Machine-learning estimates, not calculations

| Formula | Theory | Work of interfacial separation [J/m^2] |
|---|---|---|
| rhombohedral Ti5Al2C3(0001)/orthorhombic CaAg(010) | surrogate r2SCAN+rVV10 | 2 |